Estimated by a model fitted to DFT

| compound | method | remark | work of separation [J m⁻²] |
|---|---|---|---|
| Ta2B(101) (I4/mcm)/BP(100) (F-43m) interface | estimated r2SCAN+rVV10 | this method failed a lab check: work of separation | 4.62 |
| Au(111) (Fm-3m)/Fe3O4(111) (Fd-3m) interface | estimated r2SCAN+rVV10 | - | 2.4 |
| TaMoN(001) (P4/nmm)/BaAgP(10-10) (P63/mmc) interface | estimated r2SCAN+rVV10 | this method failed a lab check: work of separation | 0.77 |
| Pd7Se2(001) (P21/c)/TiH2(101) (I4/mmm) interface | estimated r2SCAN+rVV10 | - | 2.16 |
| TaP(001) (I41md)/Ca5P3O12F(11-20) (P63/m) interface | estimated r2SCAN+rVV10 | this method failed a lab check: work of separation | 1.48 |
| Pr2O2Te(101) (I4/mmm)/Ge(100) (Fd-3m) interface | estimated r2SCAN+rVV10 | - | 0.64 |
| orthorhombic perovskite-structured CaZrO3(001) covered by Zn(0001) | estimated r2SCAN+rVV10 | this method failed a lab check: a work of adhesion's change between two substrates | 0.79 |
| Pd4Se(100) (P-421c)/LaInO3(100) (Pnma) interface | estimated r2SCAN+rVV10 | this method failed a lab check: work of separation | 1.57 |
| PdCoO2(0001) (R-3m)/WC(11-20) (P-6m2) interface | estimated r2SCAN+rVV10 | - | 5.31 |
| I4/mcm Ta2B(001) on Fd-3m LaPt2(100) | estimated r2SCAN+rVV10 | - | 3.8 |
| P42/mnm ZnSb2O6(100) on R-3m Ba2PCl(10-14) | estimated r2SCAN+rVV10 | - | 1.64 |
| Fd-3m LaRu2(111) on R-3 CaSnO3(01-12) | estimated r2SCAN+rVV10 | this method failed a lab check: work of separation | 1.92 |